# Predictions of a model fitted to DFT for real and hypothetical materials (not simulated directly)

CeNi2Au (Fm-3m, no. 225), (110) slab by ML-r²SCAN → workfunction 3.1 eV